# Output of a DFT surrogate for real and hypothetical materials

compound & symmetry & functional & modulus of elasticity in shear [GPa] \\
\hline
CuCd5 & Immm & ML-r2SCAN & 22.2 \\